Calculated results with some random noise added

{"formula": "zincblende indium phosphide", "case": "point defect Ga_P", "xc": "approximate HSE06", "remark": "Ga_P(+1) can rearrange into a lower defect", "ε(1+/0) − E_v [eV]": 1.01}
{"formula": "4H-silicon carbide", "case": "V_Si-Sc_Si pair", "xc": "approximate HSE06", "remark": "Sc_Si–v_Si(0) can rearrange into a lower defect; the host may rearrange around Sc_Si–v_Si(0); Sc_Si–v_Si can rearrange into a lower defect; v_Si can rearrange into a lower defect", "pairing energy (Fermi energy at the valence band edge, positive if bound) [eV]": 0.93}
{"formula": "monoclinic gallium(III) oxide", "case": "H_i-Si_Ga pair", "xc": "approximate HSE06", "pairing energy ((Si_Ga–H_i) (q = +2) from Si_Ga (q = +1) + H_i (q = +1), positive if bound) [eV]": -0.62}
{"formula": "scandia", "sg": "Ia-3, cubic", "case": "migration of the Ag interstitial, bixbyite, +1 charge state", "xc": "approximate r2SCAN", "3D migration barrier [eV]": 1.36}
{"formula": "2H-MoS2", "sg": "P63/mmc", "case": "Nb on Mo's site next to O on S's site", "xc": "approximate HSE06", "pairing energy (Fermi energy at mid-gap, positive if bound) [eV]": -0.14}
{"formula": "IGZO", "sg": "P2/m, monoclinic", "case": "Si_Ga-N_O pair, compositionally ordered alloy", "xc": "approximate HSE06", "ε(3+/2+) − E_v [eV]": 0.73}
{"formula": "diamond cubic Si", "sg": "Fd-3m", "case": "Bi on Si's site next to interstitial F", "xc": "approximate HSE06", "pairing energy (neutral pair from neutral constituents, positive if bound) [eV]": 1.47}
{"formula": "cubic boron arsenide", "sg": "F-43m, cubic", "case": "H_i-C_As pair", "xc": "approximate HSE06", "pairing energy ((C_As–H_i) (q = -1) from C_As (q = -1) + H_i (q = 0), positive if bound) [eV]": 1.33}